Estimated by a model fitted to DFT

anatase TiO2 in I41/amd, interstitial Ni atom next to the Ga-on-O substitution | surrogate HSE06 (remark: shallow levels aren't counted) | +5/+4 charge-state transition energy above the VBM: 2.23 eV
orthorhombic Si2N2O, Be_i interstitial beside a vacant N site | ML-estimated HSE06 (remark: shallow levels aren't counted) | (+3/+1) level measured from the valence band maximum: 0.7 eV
wurtzite AlN in P63mc, W-on-Al substitution directly beside a single Zr atom replacing Al | ML-predicted HSE06 (remark: shallow levels aren't counted) | transition level above valence band (0/-1): 4.65 eV
baddeleyite-type HfO2, V_Hf defect as a nearest neighbour of Al at a site normally held by Hf | surrogate HSE06 (remark: shallow levels aren't counted) | energy of the -3/-5 transition above the valence band top: 2.46 eV
bixbyite In2O3 in Ia-3, complex of Cu at an In site and substitutional Hf on the In sublattice | estimated HSE06 (remark: shallow levels aren't counted) | location of ε(0/-1) above the valence band edge: 1.44 eV
HfZrO4 in Pc, Ti_Hf substitutional defect next to Fe at a site normally held by Hf, an ordered alloy | ML-HSE06 (remark: shallow levels aren't counted) | thermodynamic +1/0 level above the valence band: 0.77 eV
wurtzite ZnO, P replacing an O atom next to a Ta atom occupying a Zn site | estimated HSE06 (remark: shallow levels aren't counted) | position of the +2/+1 level above the VBM: 2.27 eV
crystalline InGaZnO4, with Ga and Zn ordered in rows, Ta_Zn substitution beside Ga at a Zn site | ML-estimated HSE06 (remark: shallow levels aren't counted) | E(+3/+2) − E_VBM: 2.38 eV